compound, symmetry, case, theory, result
W3Cr, Fm-3m, (110) surface, ML-DFT (r2SCAN), r2SCAN-calculated adsorption energy E_ads for NH3 -1.15 eV
monoclinic FeSi5RuPt4W (010) surface, "C2/m, No. 12", -, ML-DFT (r2SCAN), energy of hydrogen adsorption with the regularized-restored SCAN (r²SCAN) functional -0.60 eV
tetragonal Zn3Rh4Si (114) surface, "I4/mmm, No. 139", -, ML-DFT (r2SCAN), r2SCAN-calculated adsorption energy E_ads for OOH 3.26 eV
orthorhombic TaFeON2 (100) surface, "P2_12_12_1, No. 19", -, an ML model of the study of adsorption in HSE06+D4 (starting from r2SCAN's structures), HSE06-D4 adsorption energy of CO -1.09 eV
monoclinic Y5SiSe5 (010) surface, "C2/m, No. 12", -, ML-RPBE, RPBE adsorption energy of N -0.25 eV
cubic MoSe3O12 (100) surface, "I-43m, No. 217", -, ML-DFT (r2SCAN), r2SCAN-calculated adsorption energy E_ads for H2O -0.93 eV
tetragonal GaLaGe (100) surface, "I4_1md, No. 109", -, ML-RPBE, *CO adsorption energy ΔE from RPBE -0.63 eV
monoclinic Cu2PSe3 (10-1) surface, "P2_1/m, No. 11", -, an ML model of the study of adsorption in HSE06 (starting from r2SCAN+rVV10's structures), sulfur adsorption energy calculated with the HSE06 hybrid functional 0.65 eV
tetragonal InPd14Te (101) surface, "P4/mmm, No. 123", -, ML-RPBE, RPBE adsorption energy of H -0.42 eV
orthorhombic MoNbB3 (010) surface, "Cmcm, No. 63", -, an ML model of the study of adsorption in HSE06+D4 (starting from r2SCAN's structures), HSE06-D4 adsorption energy of CO -2.25 eV
orthorhombic Si4C3O (201) surface, "Cmmm, No. 65", -, ML-RPBE, RPBE adsorption energy of H -0.71 eV
HfTiGaMo, C2/m, (001) surface, ML-RPBE, *CO adsorption energy ΔE from RPBE -2.33 eV
tetragonal Sn4ZnNi5 (110) surface, "P4/mmm, No. 123", -, "ML-BEEF-vdW, on RPBE's structures", H adsorption energy (BEEF-vdW) -0.35 eV
cubic CoGaCr3 (100) surface, "Pm-3m, No. 221", -, ML-DFT (r2SCAN), r2SCAN-calculated adsorption energy E_ads for NH3 -1.05 eV
tetragonal Pd5TiS (103) surface, "P4/mmm, No. 123", -, ML-RPBE, *CH3 adsorption energy ΔE from RPBE 0.60 eV
orthorhombic WScAs3 (010) surface, "Fdd2, No. 43", -, an ML model of the study of adsorption in HSE06 (starting from r2SCAN's structures), adsorption energy E_ads of CO calculated with the HSE06 hybrid functional -1.38 eV
orthorhombic Sn2La5C2 (201) surface, "Pbam, No. 55", -, ML-DFT (r2SCAN), energy of hydrogen adsorption with the regularized-restored SCAN (r²SCAN) functional -0.93 eV
monoclinic Ag3Ta10CsO16 (001) surface, "C2/m, No. 12", -, an ML model of the study of adsorption in HSE06 (starting from r2SCAN's structures), oxygen adsorption energy calculated with the HSE06 hybrid functional 1.51 eV
monoclinic Zn2Ti4O (31-1) surface, "C2/m, No. 12", -, ML-RPBE, RPBE adsorption energy of H -0.97 eV
MgZr9In2, Amm2, (102) surface, ML-RPBE, RPBE adsorption energy of C 0.29 eV
tetragonal AuNb3Ta4 (110) surface, "P4/mmm, No. 123", -, an ML model of the study of adsorption in HSE06+D4 (starting from r2SCAN's structures), HSE06-D4 adsorption energy of CO -3.46 eV
orthorhombic Zn3Li (011) surface, "Pnma, No. 62", -, ML-RPBE, *CO adsorption energy ΔE from RPBE -0.19 eV
cubic SnFeCo2 (110) surface, "Fm-3m, No. 225", -, ML-RPBE, *CH3 adsorption energy ΔE from RPBE 0.71 eV
monoclinic Pd2TaTe3 (001) surface, "P2_1/m, No. 11", -, ML-RPBE, *OH adsorption energy ΔE from RPBE 1.11 eV
orthorhombic In2Lu (011) surface, "Imma, No. 74", -, an ML model of the study of adsorption in HSE06 (starting from r2SCAN+rVV10's structures), adsorption energy E_ads of CO calculated with the HSE06 hybrid functional -1.26 eV
orthorhombic Hf5CoFe2 (041) surface, "Pbam, No. 55", -, ML-RPBE, RPBE adsorption energy of Cl -2.34 eV
cubic Rh2Ge (111) surface, "Fm-3m, No. 225", -, ML-DFT (r2SCAN), energy of oxygen adsorption with the regularized-restored SCAN (r²SCAN) functional 0.91 eV
hexagonal V4TaN5 (0001) surface, "P-6m2, No. 187", -, ML-RPBE, *OH adsorption energy ΔE from RPBE -1.21 eV
monoclinic Au7Ag4Pd (11-3) surface, "P2/m, No. 10", -, ML-RPBE, RPBE adsorption energy of O 2.14 eV
tetragonal MgLaSb2 (001) surface, "P4/nmm, No. 129", -, ML-RPBE, RPBE adsorption energy of O -0.88 eV
tetragonal Co2SrGe2 (001) surface, "I4/mmm, No. 139", -, ML-RPBE, RPBE adsorption energy of H 0.05 eV
monoclinic Re3NiB6W16O15 (51-2) surface, "Cm, No. 8", -, ML-RPBE, RPBE adsorption energy of Cl -1.43 eV